Provenance: each value below was estimated by a machine-learned model emulating the named method, and none was calculated or measured. Some random noise has been added.

Next is the Ag-on-Si substitution next to S at a site normally held by Si in SiGe, where ML-HSE06 puts the neutral complex binding energy at 1.5 eV.
Within ML-HSE06, the overall binding energy for a single Ge2V defect in Si (remark: all defects neutral) comes to 0.9 eV.
The value we adopt for the ML-HSE06 pair stabilization energy (energy saved by combining two neutral defects into a neutral complex) of a substitutional vanadium atom immediately neighbouring a single Be atom replacing Si in silicon is about 1.51 eV.
Result for an extra Mn atom between lattice sites next to Cl on the Ge sublattice in germanium, ML-HSE06 level, neutral-pair binding energy: 1.62 eV.
For the BS2V complex in silicon (remark: all defects neutral), the total binding energy at the ML-HSE06 level of theory is 6.8 eV.
The predicted incremental interstitial binding energy for an interstitial C atom trapped by a vacancy with one Sn on neighbouring lattice sites in silicon (remark: all defects neutral), using ML-HSE06, is 5.2 eV.
The ML-HSE06 prediction for the association energy (energy released on pairing, with all species neutral) of the C_i defect next to substitutional Sb on the Ge site in SiGe, ordered as zinc blende (the real alloy is random) is 1.0 eV.
ML-HSE06 | the nearest-neighbour configuration of the Ta-on-Ge substitution and Pt substituting for Ge in SiGe, ordered as zinc blende (the real alloy is random) | pair binding energy (energy of the isolated neutral defects minus that of the neutral pair) | about 1.2 eV
Within ML-HSE06, the sequential binding energy (energy with which the preformed neutral cluster holds one further neutral interstitial) for germanium containing an extra vanadium atom between lattice sites attached to a cluster of one Ga substituted next to a vacancy comes to 2.7 eV.
ML-HSE06 complex binding energy (sum of the two neutral formation energies minus that of the neutral pair) for the nearest-neighbour configuration of Zn substituting for Si and an extra Sc atom between lattice sites in SiGe: about 2.29 eV.
